{"compound": "VRuPt3", "space_group": "C2/m, No. 12", "method": "ML-r²SCAN", "plasma frequency [eV]": 3.51}
{"compound": "amorphous La70Mo30 oxynitride with 15% N", "method": "ML-r2SCAN with HSE06's shift", "remark": "a learned potential made the glass; this method failed a lab check", "estimated Tauc gap [eV]": 3.58}
{"compound": "LaZn4/GaN(0001) contact", "method": "ML-r2SCAN with HSE06 band edges", "remark": "this method failed a lab check", "electron barrier [eV]": 0.71}
{"compound": "Sr2TeAs2H24C22O13", "space_group": "P-1, No. 2", "method": "ML-r²SCAN", "mean linear thermal expansion at 300 K [ppm/K]": 18.3}
{"compound": "K0.5Ag0.5NbO3/LaAl0.5Sc0.5O3, pseudomorphic on K0.5Ag0.5NbO3(001)", "method": "an ML model of a dielectric-dependent hybrid + SOC", "remark": "this method failed a lab check", "hole barrier from the first layer into the second [eV]": 0.42}
{"compound": "BaFeO2Br", "space_group": "Cmcm, No. 63", "system": "at 300 K", "method": "ML-r2SCAN+U", "isotopically pure lattice thermal conductivity [W/(m K)]": 4.0}
{"compound": "AgMg(110)/rock salt-structured KCl(001) interface", "method": "ML-r2SCAN+rVV10 with HSE06 band edges", "electron barrier [eV]": 2.26}
{"compound": "KCu2SiAsS5", "space_group": "Fddd, No. 70", "method": "ML-r²SCAN", "hole mass [m_e]": 2.13}